# Learned estimates of DFT results for possibly hypothetical materials (not simulated directly)

| Crystal | Functional | Remark | Result |
|---|---|---|---|
| P-3m1 ZrS2(0001) on Pm-3m SrTiO3(100) | ML-r2SCAN+rVV10 with HSE06 band edges | - | valence offset (film less substrate) -0.16 eV |
| InPt on top of a-ZrO$_2$ | ML-r²SCAN | a learned potential made the glass; this method failed a lab check | effective work function 4.19 eV |